However they are worded, all statements below give machine-learned estimates of the named method's results, not calculations or measurements. Some random noise has been added.

Note that the ML-estimated HSE06 binding energy (separated minus paired, all defects neutral) for Sc at a site normally held by Ge next to a single Ge vacancy in SiGe, ordered as zinc blende (the real alloy is random) is 2.8 eV.
Note on Ge with the Ag_Ge substitutional defect sitting right next to an interstitial Zr atom: neutral-pair binding energy (positive when the pair is more stable than its separate neutral parts) with ML-estimated HSE06 is about 1.95 eV.
Our ML-estimated HSE06 estimate of the defect-pair binding energy for a single Cr interstitial adjacent to a single Al interstitial in germanium (remark: all defects neutral) is 1.51 eV.
In this work, the binding energy (energy released when two neutral defects form a neutral pair) for SiGe (F-43m) containing Sn at a site normally held by Ge and the Cr-on-Ge substitution as nearest neighbours at the ML-estimated HSE06 level is 0.2 eV.
In ML-estimated HSE06, the capture energy (drop in energy on adding one neutral interstitial to the neutral cluster) associated with the Nb interstitial bound to a cluster of two Sn substituted next to a vacancy in silicon is 1.9 eV.
Our ML-estimated HSE06 estimate of the total binding energy for the dopant-decorated vacancy GaSbV in germanium (remark: all defects neutral) is about 2.4 eV.
Within the ML-estimated HSE06 approximation, the complex binding energy (sum of the two neutral formation energies minus that of the neutral pair) for the C_Ge substitutional defect and a single Zr interstitial on neighbouring sites in SiGe, ordered as zinc blende (the real alloy is random) takes the value 0.2 eV.
ML-estimated HSE06 | a vacancy whose nearest neighbours include two As in Ge | total complex binding energy (summed formation energies of the neutral constituents minus that of the neutral cluster) | 3.3 eV
The ML-estimated HSE06 result for the binding energy (energy released when two neutral defects form a neutral pair) of the first-neighbour pair formed by an interstitial Pd atom and a single Li atom replacing Ge in Ge is 1.8 eV.
The ML-estimated HSE06 data give the neutral complex binding energy for Si (Fd-3m) with Sc on the Si sublattice sitting right next to Pt at an interstitial site as 3.36 eV.
This section concerns a single S interstitial in the first coordination shell of an interstitial O atom in SiGe (F-43m), whose defect-pair binding energy (all species neutral, positive for attraction) in ML-estimated HSE06 is 1.2 eV.
Our ML-estimated HSE06 estimate of the neutral-interstitial binding energy for the complex formed when the Pt_i defect joins a single Si2V defect in Ge (Fd-3m) is 4.5 eV.
The ML-estimated HSE06 value of the pair binding strength (energy by which the neutral pair lies below its separate neutral constituents) for Cu at an interstitial site and La substituting for Ge side by side in germanium is about 1.7 eV.
Result for Ge (Fd-3m) with one Se atom in place of a host Ge atom sitting right next to Ca on the Ge sublattice, ML-estimated HSE06 level, pair stabilization energy (energy saved by combining two neutral defects into a neutral complex): 2.4 eV.
Result for the first-neighbour pair formed by C on the Si sublattice and the Sb_Si substitutional defect in SiGe (F-43m), ML-estimated HSE06 level, binding energy (cost of moving the two defects far apart, all species neutral): 0.5 eV.
If you need the interstitial trapping energy (energy before capture minus energy after, neutral charge states throughout) for a complex of one vacancy and two Be on adjoining lattice sites in germanium after capturing interstitial W, ML-estimated HSE06 gives 2.57 eV.
The entry for a pair of adjacent defects in SiGe, ordered as zinc blende (the real alloy is random) comprising substitutional N on the Ge site and interstitial Hf records the ML-estimated HSE06 pairing energy (isolated neutral defects minus neutral pair, positive if bound) as 2.9 eV.
The ML-estimated HSE06 number for the binding energy (cost of moving the two defects far apart, all species neutral) of a pair of adjacent defects in SiGe, ordered as zinc blende (the real alloy is random) comprising Zr at a site normally held by Si and Re substituting for Ge is 1.5 eV.
